Approximate values from a learned model for possibly hypothetical materials (not first-principles results).

At the ML-r2SCAN+U level, a Ba4 Cr1 O8 Ru1(010) slab [Cmmm, no. 65] shows a tensile surface stress τ averaged over in-plane directions of 1.44 N/m. At the ML-DFT (r2SCAN) level, an In1 Mg2 N4 P1(010) slab [Pmn2$_1$, no. 31] shows a tensile surface stress τ averaged over in-plane directions of -0.19 N/m. According to ML-DFT (r2SCAN), a Cu2 Ga1 Ru1 Sc4(0001) slab [R$\bar{3}$m, no. 166] has a tensile surface stress τ averaged over in-plane directions of 1.69 N/m. At the ML-DFT (r2SCAN) level, the (0001) surface of Co3BSnS2 [R-3m] shows a tensile surface stress τ averaged over in-plane directions of 1.19 N/m. According to ML-DFT (r2SCAN), a Be1 Mg1 S2(011) slab [P2$_1$/m, no. 11] has a tensile surface stress τ averaged over in-plane directions of 0.32 N/m. At the ML-DFT (r2SCAN) level, a Bi1 O7 Rb1 Sb2(010) slab [Pmc2$_1$, no. 26] shows a tensile surface stress τ averaged over in-plane directions of 0.03 N/m. According to ML-DFT (r2SCAN), an Ag2 Se1(201) slab [Pnma, no. 62] has a tensile surface stress τ averaged over in-plane directions of 0.41 N/m. According to ML-r2SCAN+rVV10, the (010) surface of BaSe [Pnma] has a tensile surface stress τ averaged over in-plane directions of 0.31 N/m. According to ML-DFT (r2SCAN), a Ba1 Mg1 Si1(001) slab [Pnma, no. 62] has a tensile surface stress τ averaged over in-plane directions of 0.77 N/m. At the ML-DFT (r2SCAN) level, an Al1 Hf2 W1(100) slab [P4/mmm, no. 123] shows a tensile surface stress τ averaged over in-plane directions of 1.91 N/m. At the ML-DFT (r2SCAN) level, an Au3 Ga2(102) slab [P4/mbm, no. 127] shows a tensile surface stress τ averaged over in-plane directions of 2.04 N/m. At the ML-DFT (r2SCAN) level, a Cu2 Te3 Zr1(001) slab [P2$_1$2$_1$2$_1$, no. 19] shows a tensile surface stress τ averaged over in-plane directions of 0.14 N/m. According to ML-DFT (r2SCAN), an Al5 Ba1 Cu2(100) slab [Immm, no. 71] has a tensile surface stress τ averaged over in-plane directions of 1.19 N/m. At the ML-DFT (r2SCAN) level, a Ge2 Mo1(11$\bar{2}$1) slab [P6$_2$22, no. 180] shows a tensile surface stress τ averaged over in-plane directions of 2.38 N/m. According to ML-DFT (r2SCAN), the (010) surface of Sc2WO6 [P212121] has a tensile surface stress τ averaged over in-plane directions of -0.04 N/m. According to ML-DFT (r2SCAN), a Ca1 Se5 Si1 Ti1(110) slab [C2/c, no. 15] has a tensile surface stress τ averaged over in-plane directions of 0.49 N/m.